| Compound | Symmetry | Case | Functional | Ionization energy [eV] |
|---|---|---|---|---|
| monoclinic AlNiF$_{5}$ | C2/c, no. 15 | (10$\bar{1}$) slab | ML-r²SCAN | 8.00 |
| tetragonal strontium fluoride (SrF$_{2}$) | P4$_{2}$/mnm, no. 136 | (110) slab | ML-r²SCAN | 7.78 |
| rhombohedral Mo$_{2}$Nb$_{3}$KO$_{14}$ | R$\bar{3}$m, no. 166 | (0001) slab | ML-r²SCAN | 6.91 |
| tetragonal Mn$_{2}$RaAs$_{2}$ | I4/mmm, no. 139 | (101) slab | ML-r2SCAN+rVV10 | 3.90 |
| orthorhombic SnBaS$_{3}$ | Cmcm, no. 63 | (111) slab | ML-r²SCAN | 5.29 |
| tetragonal ZnBeSi$_{2}$Sb$_{4}$ | I$\bar{4}$, no. 82 | (100) slab | ML-r²SCAN | 4.73 |
| orthorhombic In$_{2}$PbO$_{5}$ | Pnma, no. 62 | (110) slab | ML-r²SCAN | 6.71 |
| Li8ZrO6 | R-3 | (01-18) surface | ML-r²SCAN | 4.63 |
| triclinic Tl$_{2}$SiS$_{3}$ | P$\bar{1}$, no. 2 | (111) slab | ML-r2SCAN+rVV10 | 5.27 |
| cubic RbCuCs$_{2}$Cl$_{6}$ | Fm$\bar{3}$m, no. 225 | (111) slab | ML-r²SCAN | 5.77 |
| orthorhombic Mg$_{2}$CdSe$_{3}$ | Cmc2$_{1}$, no. 36 | (100) slab | ML-r2SCAN+rVV10 | 6.60 |
| Ag4TiTe4 | I-42m | (101) surface | ML-r2SCAN+rVV10 | 5.26 |
| RbInS2 | I4/mcm | (110) surface | ML-r2SCAN+rVV10 | 3.68 |
| ZnVO3 | R-3 | (0001) surface | ML-r²SCAN | 4.65 |
| orthorhombic LaZn$_{2}$O$_{2}$N | Cmc2$_{1}$, no. 36 | (010) slab | ML-r²SCAN | 4.55 |
| rhombohedral In$_{4}$Pb$_{3}$O$_{9}$ | R32, no. 155 | (01$\bar{1}$2) slab | ML-r2SCAN+rVV10 | 5.22 |
| tetragonal bismuth oxybromide (BiOBr) | P4/nmm, no. 129 | (001) slab | ML-r2SCAN+rVV10 | 7.42 |
| BaCd(CO3)2 | R-3 | (10-14) surface | ML-r²SCAN | 5.93 |
| orthorhombic Zr$_{3}$Ba$_{4}$O$_{10}$ | Pbca, no. 61 | (001) slab | ML-r²SCAN | 4.00 |
| orthorhombic PbLi$_{2}$Se$_{3}$ | Cmc2$_{1}$, no. 36 | (010) slab | ML-r2SCAN+rVV10 | 5.80 |
| CsAt | Fm-3m | (100) surface | ML-r²SCAN | 5.29 |
| tetragonal AlHg$_{2}$LiS$_{4}$ | I$\bar{4}$2m, no. 121 | (102) slab | ML-r2SCAN+rVV10 | 6.23 |
| monoclinic RhHf$_{2}$Ba$_{9}$Se$_{15}$ | C2/c, no. 15 | (010) slab | ML-r²SCAN | 3.73 |
| Fr3Ca2Cl7 | I4/mmm | (001) surface | ML-r2SCAN+rVV10 | 6.40 |